# Predictions of a model fitted to DFT

Sr$_{2}$NaNH$_{2}$ in #62, (001) slab | ML-DFT-r2SCAN | filled surface states above valence top 0.151 eV
SnSr$_{2}$S$_{4}$ in #40, (113) slab | ML-r²SCAN+rVV10 | filled surface states above valence top 0.196 eV
InCa$_{2}$Se$_{4}$ in #2, (001) slab | ML-r²SCAN+rVV10 | filled surface states above valence top 0.223 eV
AlSrBi$_{3}$S$_{7}$ in #173, (11$\bar{2}$0) slab | ML-DFT-r2SCAN | filled surface states above valence top 0.223 eV
VHf$_{2}$O$_{6}$ in #136, (110) slab | ML-r²SCAN+U | filled surface states above valence top 0.62 eV
Y2CrN4 in Pnma, (101) surface | ML-DFT-r2SCAN | filled surface states above valence top 0.365 eV
Be2Ag2NiO2Se2 in I4/mmm, (112) surface | ML-DFT-r2SCAN | filled surface states above valence top 0.217 eV
NiHf2O6 in P321, (10-11) surface | ML-r²SCAN+U | filled surface states above valence top 0.447 eV
TeO$_{3}$ in #57, (010) slab | ML-DFT-r2SCAN | filled surface states above valence top 0.397 eV
BiBa$_{6}$P$_{2}$I$_{3}$ in #12, (100) slab | ML-r²SCAN+rVV10 | filled surface states above valence top 0.157 eV
Sc$_{2}$Ge$_{2}$O$_{7}$ in #15, (110) slab | ML-DFT-r2SCAN | filled surface states above valence top 0.315 eV
Al4SiO8 in C2/m, (010) surface | ML-DFT-r2SCAN | filled surface states above valence top 0.485 eV
Sn$_{2}$Pr$_{2}$O$_{7}$ in #36, (010) slab | ML-DFT-r2SCAN | filled surface states above valence top 0.369 eV
ZnF2 in Pa-3, (111) surface | ML-DFT-r2SCAN | filled surface states above valence top 0.284 eV
EuB$_{4}$O$_{7}$ in #63, (100) slab | ML-r²SCAN+U | filled surface states above valence top 0.273 eV
AgDyO$_{2}$ in #166, (01$\bar{1}$5) slab | ML-DFT-r2SCAN | filled surface states above valence top 0.284 eV